Estimates, from a fitted model

Columns: ML-estimated band gap [electronvolts]; ML-estimated Debye temperature [K]
SrGa2GeSe6: 2.3 220
Ba0.8Sr0.2HfN2: 2.1 304
Ga3Ag3SiS8: 2.9 256
N10 Ni3 Si3 Ti3: 1.6 681
Si0.9Ge0.1S2: 3.6 289
Ta2PdO6: 2.1 426
I3 O11 Rb2 V1: 2.7 226
ZnTe0.08Se0.92: 2.5 272
CuIn0.53Al0.47Te2: 1.4 210
PdSe1.46S0.54: 0.63 206
Ba1 I3 K1: 4.8 116
Cl5 K1 Sn2: 3.9 174
K1 S4 Sn1 Tm1: 2.5 212
Ag0.1Na1.9CdSi2Se6: 2.7 190
CoAl1.8Sb0.2Cr3S8: 1.0 395
Zn2BaAlPO3: 2.5 398